ML-DFT (r2SCAN) predicts that the GeSiTe₃(11̄0) surface (P1̄, No. 2) (from the bulk band edges) has an IP of 5.25 eV.
ML-hybrid DFT (HSE06) predicts that the (102) surface of InGaSb2 (I-42d) (from the bulk band edges) has an IP of 4.76 eV.
ML-hybrid DFT (HSE06) gives the B₂GaO₆Sc(101̄7) surface (R3̄, No. 148) (from the bulk band edges) an IP of 8.87 eV.
ML-hybrid DFT (HSE06) gives the (310) surface of CuC6H10O4N2·2H2O (P21) (from the bulk band edges) an IP of 7.12 eV.
ML-r2SCAN+rVV10 gives the BaSb₂SrZn(130) surface (Cmc2₁, No. 36) (from the bulk band edges) an IP of 3.15 eV.
ML-hybrid DFT (HSE06) gives the MgSc₂Se₄(110) surface (Cmcm, No. 63) (from the bulk band edges) an IP of 6.18 eV.
ML-hybrid DFT (HSE06) predicts that the BiLaO₃(101̄1) surface (R3̄c, No. 167) (from the bulk band edges) has an IP of 4.65 eV.
ML-DFT (r2SCAN) gives the O₃SrTi(112̄0) surface (P6₃/mmc, No. 194) (from the bulk band edges) an IP of 6.16 eV.
ML-hybrid DFT (HSE06) gives the (001) surface of MgHg2BeSe4 (I-42m) (from the bulk band edges) an IP of 5.89 eV.
ML-DFT (r2SCAN) predicts that the Dy₂O₂Se(011̄1) surface (P3̄m1, No. 164) (from the bulk band edges) (remark: 4f levels left out) has an IP of 5.19 eV.
ML-hybrid DFT (HSE06) gives the Cu₄P₈Sn(110) surface (I4̄2d, No. 122) (from the bulk band edges) an IP of 5.52 eV.
ML-hybrid DFT (HSE06) gives the BBaSe₃(101̄) surface (P2₁/c, No. 14) (from the bulk band edges) an IP of 5.15 eV.
ML-hybrid DFT (HSE06) gives the B₂O₆SnZr(010) surface (Pmn2₁, No. 31) (from the bulk band edges) an IP of 6.55 eV.
ML-DFT (r2SCAN) predicts that the Na₈O₁₄Ti₅(010) surface (P1̄, No. 2) (from the bulk band edges) has an IP of 4.80 eV.
ML-DFT (r2SCAN) predicts that the CuF₄Mn(100) surface (P2₁/c, No. 14) (from the bulk band edges) has an IP of 6.19 eV.
ML-hybrid DFT (HSE06) predicts that the (0001) surface of CsYTe2 (R-3m) (from the bulk band edges) has an IP of 1.82 eV.
ML-hybrid DFT (HSE06) predicts that the MgNa₂S₄Si(001) surface (I4̄2m, No. 121) (from the bulk band edges) has an IP of 5.14 eV.
ML-hybrid DFT (HSE06) predicts that the Ca₂OS(101) surface (Pmmn, No. 59) (from the bulk band edges) has an IP of 5.39 eV.
ML-DFT (r2SCAN) gives the CrMg₄NO₄(213) surface (I4/mmm, No. 139) (from the bulk band edges) an IP of 3.56 eV.
ML-hybrid DFT (HSE06) predicts that the MgNi₂O₁₂W₃(010) surface (P2/c, No. 13) (from the bulk band edges) has an IP of 7.83 eV.
ML-r2SCAN+U predicts that the AsMn₂Na₃O₆(101̄7) surface (R3, No. 146) (from the bulk band edges) has an IP of 3.88 eV.
ML-r2SCAN+rVV10 predicts that the (112) surface of In3GaP4 (P-4m2) (from the bulk band edges) has an IP of 5.35 eV.
ML-DFT (r2SCAN) predicts that the O₆Ti₂Zr(111̄) surface (C2/c, No. 15) (from the bulk band edges) has an IP of 7.75 eV.
ML-hybrid DFT (HSE06) predicts that the Fe₂NiO₆Sn(111) surface (P2₁/c, No. 14) (from the bulk band edges) has an IP of 7.68 eV.
ML-hybrid DFT (HSE06) gives the (010) surface of Rb2SnTe2Se (Pc) (from the bulk band edges) an IP of 4.67 eV.
ML-hybrid DFT (HSE06) gives the DyS₂Sb₃Se₄(100) surface (P2₁/m, No. 11) (from the bulk band edges) (remark: 4f levels left out) an IP of 5.40 eV.
ML-hybrid DFT (HSE06) predicts that the F₉FeGa₂(101̄8) surface (P3̄m1, No. 164) (from the bulk band edges) has an IP of 12.06 eV.
ML-DFT (r2SCAN) gives the (0001) surface of SbIrF6 (R-3) (from the bulk band edges) an IP of 6.21 eV.
ML-r2SCAN+rVV10 predicts that the antifluorite Li₂O(100) surface (from the bulk band edges) has an IP of 4.19 eV.
ML-DFT (r2SCAN) predicts that the Al₂As₄GeZn(100) surface (I4̄, No. 82) (from the bulk band edges) has an IP of 5.27 eV.
ML-hybrid DFT (HSE06) predicts that the LT-HfMo₂O₈(120) surface (from the bulk band edges) has an IP of 10.09 eV.
ML-hybrid DFT (HSE06) gives the O₅SiSnZn(010) surface (P2₁/c, No. 14) (from the bulk band edges) an IP of 9.05 eV.